Machine-learning estimates, not calculations

Co2FeAl(100) (Fm-3m) with an Y2C3(100) (I-43d) overlayer was studied in ML-r2SCAN+rVV10, where its ideal work of separation (W_sep) equals 3.46 J m⁻².
Within ML-r2SCAN+rVV10, the Co(0001)/polar orthorhombic hafnia-type ZrO2(100) interface (remark: this method failed a lab check: a work of adhesion's change between two substrates) is found to have a separation work of 1.48 J m⁻².
Hf5Te4(110) (I4/m) with an ErSb(100) (Fm-3m) overlayer was studied in ML-r2SCAN+rVV10, where its ideal work of separation (W_sep) equals 0.87 J m⁻².
Within ML-r2SCAN+rVV10, Fm-3m AgBr(100) on I-42d SiO2(110) is found to have an ideal work of separation (W_sep) of 0.7 J m⁻².
the Au(001)/C49-type TiSi2(001) interface was studied in ML-r2SCAN+rVV10 (remark: this method has passed no lab check, and failed one on pairs that react), where its separation work equals 2.69 J m⁻².
the Ir(001)/N-terminated Ta2N(−12−11) interface was studied in ML-r2SCAN+rVV10 (remark: this method has passed no lab check, and failed one on pairs that react), where its separation work equals 5.09 J m⁻².
Within ML-r2SCAN+rVV10, GdScO3(110) (Pnma) with a Ta4AlC3(0001) (P6_3/mmc) overlayer (remark: this method failed a lab check: work of separation) is found to have an ideal work of separation (W_sep) of 2.16 J m⁻².
Within ML-r2SCAN+rVV10, the Be(0001)/Ti2N(101) interface (remark: this method has passed no lab check, and failed one on pairs that react) is found to have a separation work of 3.19 J m⁻².
Within ML-r2SCAN+rVV10, NbSb2(10-1) (C2/m) with a Zr5Te4(110) (I4/m) overlayer is found to have an ideal work of separation (W_sep) of 0.94 J m⁻².
C(111) (Fd-3m) with a MnIr(112) (P4/mmm) overlayer was studied in ML-r2SCAN+rVV10 (remark: this method failed a lab check: work of separation), where its ideal work of separation (W_sep) equals 4.24 J m⁻².
the Ag(001)/MgSiN2(100) interface was studied in ML-r2SCAN+rVV10 (remark: this method failed its lab check), where its separation work equals 1.3 J m⁻².
the Nb(110)/CaTiO3(100) interface was studied in ML-r2SCAN+rVV10 (remark: this method failed a lab check: a work of adhesion's change between two substrates), where its separation work equals 2.06 J m⁻².
Within ML-r2SCAN+rVV10, NbIr3(110) (Pm-3m) with a Sb(0001) (R-3m) overlayer is found to have an ideal work of separation (W_sep) of 3.03 J m⁻².
BAs(110) (F-43m) with a Fe3Al(110) (Fm-3m) overlayer was studied in ML-r2SCAN+rVV10 (remark: this method failed a lab check: work of separation), where its ideal work of separation (W_sep) equals 2.46 J m⁻².
Within ML-r2SCAN+rVV10, Fd-3m PrPt2(110) on Fm-3m Li2Te(110) (remark: this method failed a lab check: work of separation) is found to have an ideal work of separation (W_sep) of 1.13 J m⁻².
VH2(111) (Fm-3m) with a CoGa3(111) (P4_2/mnm) overlayer was studied in ML-r2SCAN+rVV10, where its ideal work of separation (W_sep) equals 1.96 J m⁻².
Within ML-r2SCAN+rVV10, SrBiO3(010) (P2_1/c) with a Ge(100) (Fd-3m) overlayer is found to have an ideal work of separation (W_sep) of 1.94 J m⁻².
Ta(110) (Im-3m) with a TiTc(110) (Pm-3m) overlayer was studied in ML-r2SCAN+rVV10, where its ideal work of separation (W_sep) equals 5.02 J m⁻².
LaCu2(0001) (P6/mmm) with an Ir(111) (Fm-3m) overlayer was studied in ML-r2SCAN+rVV10, where its ideal work of separation (W_sep) equals 3.8 J m⁻².
ZnS(110) (F-43m) with a Nb2O5(100) (C2/c) overlayer was studied in ML-r2SCAN+rVV10, where its ideal work of separation (W_sep) equals 0.41 J m⁻².
ZnF2(110) (P4_2/mnm) with a Nb3S4(10-10) (P6_3/m) overlayer was studied in ML-r2SCAN+rVV10 (remark: this method failed a lab check: work of separation), where its ideal work of separation (W_sep) equals 1.18 J m⁻².
GaSb(110) (F-43m) with a CsPbBr3(110) (Pm-3m) overlayer was studied in ML-r2SCAN+rVV10, where its ideal work of separation (W_sep) equals 0.35 J m⁻².
CrSi2(10-10) (P6_222) with a RhSi(100) (P2_13) overlayer was studied in ML-r2SCAN+rVV10 (remark: this method failed a lab check: work of separation), where its ideal work of separation (W_sep) equals 3.1 J m⁻².
Immm V3B4(112) on Ibam Ba2ZnAs2(010) was studied in ML-r2SCAN+rVV10 (remark: this method failed a lab check: work of separation), where its ideal work of separation (W_sep) equals 1.16 J m⁻².
Within ML-r2SCAN+rVV10, Mo3Al2C(110) (P4_132) with a ZrTe(11-20) (P-6m2) overlayer is found to have an ideal work of separation (W_sep) of 2.37 J m⁻².
Within ML-r2SCAN+rVV10, Fm-3m Al(100) on I41/amd Mo2N(101) is found to have an ideal work of separation (W_sep) of 4.42 J m⁻².
ScGe2(010) (Cmcm) with a Tc(0001) (P6_3/mmc) overlayer was studied in ML-r2SCAN+rVV10, where its ideal work of separation (W_sep) equals 3.87 J m⁻².
PaIr3(111) (Pm-3m) with a LaCd(111) (Pm-3m) overlayer was studied in ML-r2SCAN+rVV10, where its ideal work of separation (W_sep) equals 3.5 J m⁻².
the Ni(111)/corundum-type In2O3(11−20) interface was studied in ML-r2SCAN+rVV10 (remark: this method failed a lab check: a work of adhesion's change between two substrates), where its separation work equals 1.8 J m⁻².
LaCuO2(01-12) (R-3m) with a ZrGe2(010) (Cmcm) overlayer was studied in ML-r2SCAN+rVV10 (remark: this method failed a lab check: work of separation), where its ideal work of separation (W_sep) equals 1.49 J m⁻².
VH2(110) (Fm-3m) with a TaN(11-20) (P-6m2) overlayer was studied in ML-r2SCAN+rVV10, where its ideal work of separation (W_sep) equals 3.16 J m⁻².
Within ML-r2SCAN+rVV10, Pr2O2S(0001) (P-3m1) with a Nb5Ge3(110) (I4/mcm) overlayer (remark: this method failed a lab check: work of separation) is found to have an ideal work of separation (W_sep) of 1.64 J m⁻².